Surrogate-model predictions for possibly hypothetical materials (not simulated directly)

formula  functional  Ec − EF at the interface [eV]
Mo(110) in contact with baddeleyite-structured ZrO2(−111)  ML-r2SCAN+rVV10 with HSE06 band edges  1.38
Au(001) in contact with LaAlO3(10−14)  ML-r2SCAN+rVV10 with HSE06 band edges  2.06